Values estimated by a neural network for materials that may not exist.

With ML-r2SCAN+U, we obtain for BiPbF5 [C2/c] a formation enthalpy of -2.53 eV per atom. Calculations on CuNiSn2Se6 [C2/c] with ML-DFT-HSE06 yield a predicted band gap Eg of 0.00 eV. Calculations on Si3Ni on a-ZrO2, with 4.5 interfacial O atoms per nm² with ML-DFT-r2SCAN (remark: a learned potential made the glass; this method failed a lab check) yield an effective gate work function φm,eff of 3.85 eV. Calculations on La3Pd2Au [R-3c] with ML-DFT-r2SCAN yield a ħω_p of 3.13 eV. Calculations on the (10-11) surface of Cu15O16 [R-3m] with ML-RPBE yield a DFT (RPBE) adsorption energy for O* of 2.66 eV. Calculations on P-3m1 PtSe2(0001) on Fm-3m CdO(100) with ML-r2SCAN+rVV10 with HSE06 band edges (remark: this method failed a lab check) yield a barrier height ΦBn of -0.11 eV. With ML-r2SCAN+rVV10 with HSE06 band edges, we obtain for a rhombohedral Ba3Nb2O8(0001)/cubic BeSe(110) heterostructure a valence band offset (Ba3Nb2O8 relative to BeSe) of 0.82 eV. With ML-DFT-HSE06, we obtain for Cs2Zr3OF12 [R-3m] an electronic dielectric constant of 2.45. With ML-DFT-r2SCAN, we obtain for a stack with a mixed oxide of dysprosium (75%) and technetium (25%) between amorphous SiO2 and amorphous HfO2 (remark: a learned potential made the glass; this method failed a lab check; the HfO2 is largely crystalline) a threshold voltage shift of -0.334 V. Calculations on Ba2Y2HfPd2O10 [P21] with ML-DFT-r2SCAN yield a r2SCAN-BTE orientationally averaged lattice thermal conductivity at 300 K in the isotopically pure limit of 2.56 W/(m K). Calculations on LaInO3/KTa0.25Sb0.75O3 on PbSnO3(001) with an ML model of a dielectric-dependent hybrid with spin–orbit coupling (remark: this method failed a lab check) yield a conduction band offset (KTa0.25Sb0.75O3 relative to LaInO3) of -2.80 eV. With ML-r2SCAN and r2SCAN+rVV10, we obtain for Cs3Lu3U3SnS21 [P21] a static dielectric constant κ of 9.9. Calculations on the (112) surface of ordered Ca0.5Ba0.5O [P4/mmm] with ML-DFT-r2SCAN yield an ionization potential (IP) of 3.17 eV. Calculations on CaTc2Ge2 [C2/m] with ML-DFT-r2SCAN yield an incompressibility of 109 GPa. With an ML model of a dielectric-dependent hybrid with spin–orbit coupling, we obtain for Ba0.5Ca0.5Sn0.5Ti0.5O3/SrTi0.75Hf0.25O3, strained to PbHf0.25Ti0.75O3 (001) (remark: this method failed a lab check) a conduction band offset (SrHf0.25Ti0.75O3 relative to Ba0.5Ca0.5Sn0.5Ti0.5O3) of -1.01 eV. Calculations on MgSe0.875S0.125/Ga0.25In0.75As, strained to GaAs (001) with ML-HSE06 with spin–orbit coupling (remark: this method failed a lab check) yield a valence band offset (MgS0.125Se0.875 relative to In0.75Ga0.25As) of -1.98 eV.